compound & space group & case & functional & remark & result \\
\hline
Mg2CdNi3Ge2O11 & C2/c & - & ML-PBEsol+U & without LO-TO splitting & highest zone-center phonon frequency 724 cm⁻¹ \\
U5Ge4 & P63/mcm & (10-10) surface & ML-r²SCAN & - & work function 4.0 eV \\
CeAsS(100) surface & Pnma & - & ML-r²SCAN+rVV10 & - & work function 4.5 eV \\
Cu2MgGeSe2S2 & P-1 & - & ML-HSE & - & electronic permittivity 6.7 \\
La2PdTiO6 & P21/c & at a temperature of 300 K & ML-r²SCAN+U & - & isotopically pure lattice thermal conductivity 4 W/(m K) \\
Fm-3m PbSe(100) on F-43m InSb(111)A & - & - & ML-r²SCAN+rVV10 with HSE06 band edges & - & valence offset (film less substrate) -0.5 eV \\
junction between β-Ga2O3 and β-AlGaO3 (substrate: β-Al0.25In0.25Ga1.5O3(010)) & - & - & an ML model of a dielectric-dependent hybrid + spin-orbit coupling & this method failed a lab check & hole barrier from the first layer into the second 0.0 eV \\
rhombohedral NaScO2 (10-14)/cubic Cu3TaSe4 (110) junction & - & - & ML-r²SCAN+rVV10 with HSE06 band edges & - & valence offset (film less substrate) -1.7 eV \\
MgAlBO4 & P1 & - & ML-HSE & - & predicted band gap 6.8 eV \\
Y (0001)/MgO (001) (rock salt type) interface & - & - & ML-r²SCAN+rVV10 with HSE06 band edges & - & electron barrier 2.0 eV \\
Zr5NbC5(001) surface & C2/m & - & ML-r²SCAN & - & surface energy 2.2 J/m² \\
aluminium arsenide & F-43m & neutral Al vacancy defect (Vac_{Al}), under aluminum-rich conditions & ML-r²SCAN+rVV10 & - & formation energy 4.7 eV \\